ScGa2Ru3 in P4/mmm, tetragonal by ML-DFT-r2SCAN -> highest plasma frequency 6.3 eV
YMo2Ru2Au3CO8 in R-3m by ML-DFT-r2SCAN -> highest plasma frequency 2.9 eV